Surrogate-model predictions

alpha-Al2O3, (Hf_Al + Se_O) complex by ML-predicted HSE06 hybrid DFT -> E_bind (neutral pair from neutral constituents, positive means attraction) 0.43 eV
diamond cubic Si (space group Fd-3m), Al on Si's site next to Ta on Si's site by surrogate HSE06 hybrid DFT -> E_bind (Al_Si[-] + Ta_Si[+] ⇌ (Al_Si–Ta_Si)[0], positive means attraction) 0.68 eV
InP, (Ga_P + O_P) complex by ML-estimated HSE06 hybrid DFT -> E_bind (Fermi level at the conduction band minimum, positive means attraction) 0.65 eV
CuAu-type GaInAs2, (S_As + Na_i) complex, an ordered alloy by ML-estimated HSE06 hybrid DFT -> E_bind (neutral pair from neutral constituents, positive means attraction) -0.23 eV
GaN, (Te_N + Va_Ga) complex by ML-predicted HSE06 hybrid DFT -> E_bind (Te_N[+] + Va_Ga[0] ⇌ (Te_N–Va_Ga)[+], positive means attraction) 4.14 eV
2H-MoS2, (Mg_Mo + Se_S) complex by ML-HSE06 hybrid DFT -> E_bind (Mg_Mo[0] + Se_S[0] ⇌ (Mg_Mo–Se_S)[0], positive means attraction) 0.31 eV
ZnO, (Va_O + Fe_i) complex by ML-predicted HSE06 hybrid DFT -> E_bind (Va_O[0] + Fe_i[0] ⇌ (Va_O–Fe_i)[0], positive means attraction) 0.55 eV
beta-Si3N4, (As_N + Na_Si) complex by ML-predicted HSE06 hybrid DFT -> E_bind (As_N[0] + Na_Si[3-] ⇌ (As_N–Na_Si)[3-], positive means attraction) 0.41 eV
c-BN, (Ga_N + O_N) complex by estimated HSE06 hybrid DFT -> E_bind (Ga_N[+] + O_N[+] ⇌ (Ga_N–O_N)[2+], positive means attraction) -0.31 eV
alpha-quartz SiO2, (Se_O + Zn_Si) complex by ML-predicted HSE06 hybrid DFT -> E_bind (Se_O[+] + Zn_Si[0] ⇌ (Se_O–Zn_Si)[+], positive means attraction) 4.71 eV
AlN, (In_Al + Zn_Al) complex by ML-predicted HSE06 hybrid DFT -> E_bind (In_Al[0] + Zn_Al[-] ⇌ (In_Al–Zn_Al)[-], positive means attraction) -0.02 eV
bixbyite In2O3 (space group Ia-3), interstitial F next to interstitial In by ML-predicted HSE06 hybrid DFT -> E_bind (F_i[-] + In_i[3+] ⇌ (F_i–In_i)[2+], positive means attraction) 1.51 eV
ferroelectric orthorhombic HfO2, (In_Hf + Co_i) complex by ML-predicted HSE06 hybrid DFT -> E_bind (In_Hf[-] + Co_i[0] ⇌ (In_Hf–Co_i)[-], positive means attraction) 0.27 eV
hexagonal La2O3 (space group P-3m1), Ca on La's site next to S on O's site by ML-HSE06 hybrid DFT -> E_bind (neutral pair from neutral constituents, positive means attraction) 1.48 eV
4H-SiC (space group P63mc, #186), lanthanum substituting for silicon neighboring vanadium substituting for silicon by ML-predicted HSE06 hybrid DFT -> E_bind (neutral pair from neutral constituents, positive means attraction) 1.09 eV
antiferrodistortive TiSrO3, (Ge_Ti + Nb_Sr) complex by surrogate HSE06 hybrid DFT -> E_bind (Fermi level at the host's own trapped hole's level, positive means attraction) 0.05 eV
m-ZrO2, (Cd_Zr + F_O) complex by ML-predicted HSE06 hybrid DFT -> E_bind (Cd_Zr[2-] + F_O[+] ⇌ (Cd_Zr–F_O)[-], positive means attraction) 0.86 eV
sinoite (Si2N2O), (N_O + Te_N) complex by ML-HSE06 hybrid DFT -> E_bind (N_O[0] + Te_N[2+] ⇌ (N_O–Te_N)[2+], positive means attraction) 1.06 eV
α-quartz GeO2, (Nb_Ge + Li_i) complex by ML-HSE06 hybrid DFT -> E_bind (Nb_Ge[+] + Li_i[+] ⇌ (Nb_Ge–Li_i)[2+], positive means attraction) -0.58 eV
InGaZnO4 (space group P2/m), Be on Ga's site next to Li on Ga's site, an ordered alloy by surrogate HSE06 hybrid DFT -> E_bind (Fermi level at the conduction band minimum, positive means attraction) -0.73 eV
wurtzite BeO (space group P63mc), Ca on Be's site next to S on O's site by ML-estimated HSE06 hybrid DFT -> E_bind (neutral pair from neutral constituents, positive means attraction) 0.33 eV
cubic CeO2, Al on Ce's site next to Cu on Ce's site by surrogate HSE06 hybrid DFT -> E_bind (Al_Ce[0] + Cu_Ce[0] ⇌ (Al_Ce–Cu_Ce)[0], positive means attraction) 1.27 eV
zinc-blende GaP (space group F-43m), As on P's site next to Br on P's site by estimated HSE06 hybrid DFT -> E_bind (As_P[0] + Br_P[+] ⇌ (As_P–Br_P)[+], positive means attraction) 0.01 eV
cubic diamond (C), (Sn_C + Te_C) complex by ML-predicted HSE06 hybrid DFT -> E_bind (Sn_C[0] + Te_C[0] ⇌ (Sn_C–Te_C)[0], positive means attraction) -1.21 eV
β-Ga2O3 (space group C2/m), Zr on Ga's site next to interstitial Cr by ML-HSE06 hybrid DFT -> E_bind (Zr_Ga[+] + Cr_i[0] ⇌ (Zr_Ga–Cr_i)[+], positive means attraction) 0.15 eV
HfZrO4 (space group Pc), vacancy of Zr next to interstitial Fe, an ordered alloy by estimated HSE06 hybrid DFT -> E_bind (Va_Zr[2-] + Fe_i[2+] ⇌ (Va_Zr–Fe_i)[0], positive means attraction) 4.47 eV
zircon-type ZrSiO4, (Ga_Si + P_Si) complex by estimated HSE06 hybrid DFT -> E_bind (Fermi level in the middle of the gap, positive means attraction) 0.37 eV
rutile SnO2 (space group P42/mnm), S on O's site next to interstitial Cr by ML-predicted HSE06 hybrid DFT -> E_bind (S_O[2+] + Cr_i[3+] ⇌ (S_O–Cr_i)[5+], positive means attraction) -1.07 eV
zinc-blende SiGe, (Be_Ge + Sn_Ge) complex, an ordered alloy by ML-predicted HSE06 hybrid DFT -> E_bind (Fermi level in the middle of the gap, positive means attraction) 0.04 eV
anatase (TiO2), vacant oxygen site neighboring vanadium at an interstitial site by ML-HSE06 hybrid DFT -> E_bind (Va_O[2+] + vanadium_i[+] ⇌ (Va_O–vanadium_i)[3+], positive means attraction) 0.13 eV
Ge, (Te_Ge + O_i) complex by ML-HSE06 hybrid DFT -> E_bind (Fermi level at the valence band maximum, positive means attraction) 0.11 eV
CaF2 (space group Fm-3m, #225), (Sr_Ca + Va_F) complex by estimated HSE06 hybrid DFT -> E_bind (Fermi level in the middle of the gap, positive means attraction) 0.08 eV